Estimates, from a fitted model

For each compound: ML-estimated volume per atom [Å³ per atom]; ML-estimated highest Raman-active frequency [cm⁻¹]
Ce4Si4O3.24N6.88Cl0.792Br0.088 is 14.5 1100
HfCoIn5 is 21 210
Na3MgCl4NO3 is 18.9 1200
F3Ni [R-3c] is 11.0 580
KB<sub>6</sub>Br<sub>4</sub>O<sub>2</sub>F<sub>6</sub> is 20 1700
Hg<sub>2</sub>Ba<sub>2</sub>H<sub>2</sub>Se<sub>2</sub>O<sub>11</sub> is 14.7 1700
KYbNiWO6 is 12.3 850
ScNi<sub>6</sub>Si<sub>6</sub> [P6/mmm, No. 191] is 12.4 460
Ba<sub>2.95</sub>Eu<sub>0.05</sub>LiIr<sub>2</sub>O<sub>9</sub> is 13.8 750
Ga<sub>2</sub>Sr<sub>3</sub>P<sub>6</sub>H<sub>6</sub>O<sub>18</sub> is 12.3 1900
Ta3Ca is 21 250
HgSnSe<sub>3</sub> is 28 240
Hg<sub>4</sub>Rb<sub>3</sub>P<sub>5</sub>O<sub>16</sub> is 16.1 1100
MnH4C5BrOCl is 14.4 3100
CoNi<sub>3</sub>C<sub>6</sub>N<sub>6</sub> is 13.5 2200
AgPd<sub>0.05</sub>Zn<sub>0.95</sub>F<sub>6</sub> is 12.8 580
NaCa6TiI12 is 39 240
EuLaBr<sub>4</sub> [C2/c, No. 15] is 31 170
Ca<sub>2</sub>P<sub>2.1</sub>As<sub>0.9</sub>Pb<sub>3</sub>ClO<sub>12</sub> is 14.7 1100
Cs<sub>4</sub>ZnSi<sub>2</sub>NiF<sub>16</sub> is 16.8 740
Ag<sub>2</sub>Eu<sub>2</sub>Ca<sub>3</sub>Ge<sub>6</sub>P<sub>8</sub> is 22 350
Bi<sub>5</sub>B<sub>2</sub>Rh<sub>6</sub> [P-62m, No. 189] is 17.9 600
YbRbTe<sub>2</sub> is 36 140
RbTiGaO4 is 17.0 890
Ga<sub>2</sub>MgH<sub>8</sub> is 13.7 2100
Ta2WF14 is 14.3 820
Ga9H20I4FN is 17.5 2500
MnH2Zn2GeO6 is 11.6 1700
TaH<sub>7</sub>Ge<sub>4</sub>Se<sub>2</sub>Cl<sub>6</sub> is 20 2100
CO<sub>2</sub>Rb<sub>2</sub> is 21 1400
Lu6Ag4Pd2Se3O22 is 13.4 810
WNCl is 15.5 760